Predictions of a model fitted to DFT for materials that may not exist

We ran ML-r²SCAN on the (110) face of orthorhombic K$_{2}$AuBi (Cmcm) and found that its IP is 2.59 eV. We ran ML-r2SCAN+rVV10 on the (111) face of cubic lutetium sesquisulfide (Ia-3) and found that its IP is 6.00 eV. When hexagonal Cu$_{2}$ZrGa (P6$_{3}$/mmc) is calculated with ML-r²SCAN, the estimated energy gap is 0.00 eV. When trigonal GaTa$_{4}$Se$_{9}$ (P3m1) is calculated with ML-HSE, the estimated energy gap is 0.00 eV. When melt-quenched amorphous Hf$_{69}$H$_{20}$N$_{11}$ (2.341 g/cm3) is calculated with ML-r2SCAN+rVV10 (remark: a learned potential made the glass), the E-modulus is 132 GPa. We ran ML-r2SCAN+D4 on a neutral N monovacancy in trigonal CoNb$_{2}$N$_{2}$ (P-3m1) (under nitrogen-rich conditions) and found that its ΔE$_{f}$ is 2.04 eV. We ran ML-r²SCAN on MgNi2O3 (R3m) (remark: without LO-TO splitting) and found that its ω$_{max}$(Γ) is 580 cm-1. When cubic TiNbRu$_{2}$ (Pm-3m) is calculated with ML-r²SCAN, the estimated energy gap is 0.00 eV. When In2YO3(AsO4) (P-1) is calculated with ML-HSE, the optical dielectric constant is 3.66. When a Te atom occupying a N lattice site in tetragonal Mg$_{2}$NF (I4$_{1}$/amd) is calculated with ML-HSE (remark: further charges may be stable), the (+/0) donor level above the valence band is 3.58 eV. When P-3m1 Ge2As2Te5(0001) on Fm-3m K2Te(111) is calculated with ML-r2SCAN+rVV10 with HSE06 band edges, the valence-band edge of the film above that of the substrate is 0.08 eV. When the (001) surface of ZrMnPt2 (I-4m2) is calculated with ML-r²SCAN, the surface energy per unit area is 1.88 J/m^2. When BaTiO3/BaHf0.25Ge0.75O3 on KTaO3(001) is calculated with an ML model of a dielectric-dependent hybrid with spin–orbit coupling (remark: this method failed a lab check), the conduction-band edge of the second layer above that of the first layer is 0.11 eV. We ran ML-r2SCAN, averaged at 300 K, over all directions on Be4AlAsSe4 (I-4) and found that its avg. m$_{h}$* is 0.59 m₀. When the TaOsTe$_{4}$ homobilayer is calculated with ML-r2SCAN+rVV10 (remark: this method failed a lab check), the work of separation W$_{sep}$ is 0.364 J/m^2. When amorphous Na58Ba42 oxide is calculated with ML-r²SCAN (remark: a learned potential made the glass), the DC dielectric constant is 14.1. When a F atom occupying an O lattice site in cation-ordered rock-salt trilithium niobate is calculated with ML-HSE (remark: further charges may be stable), the (0/-) acceptor level above the valence band is 4.89 eV. We ran ML-r²SCAN on the (611) face of cubic Ir$_{4}$Si$_{3}$ (I-43d) and found that its fluorine adsorption energy calculated with the r²SCAN functional is -1.00 eV. When La6Zr2Au3Se4S2 (P1) is calculated with ML-HSE, the estimated energy gap is 0.00 eV. When Ce3InS6 (P21212) is calculated with ML-HSE, the estimated energy gap is 1.72 eV. We ran ML-r2SCAN+rVV10 on rhombohedral HfGePC$_{2}$ (R-3m) and found that its E$_{form}$ is -0.24 eV per atom. We ran ML-r2SCAN+rVV10 with HSE06 band edges on Sc$_{2}$O$_{2}$S(0001) covered by SiO$_{2}$(001) (I-42d) and found that its valence-band edge of the film above that of the substrate is -2.81 eV. When Cd2Zr3O8 (C2/m) is calculated with ML-r2SCANh, the E$_{form}$ is -2.92 eV per atom. When N on S's site in HgCdS2 (Pmn21) is calculated with ML-HSE (remark: further charges may be stable), the (+/0) donor level above the valence band is 0.35 eV.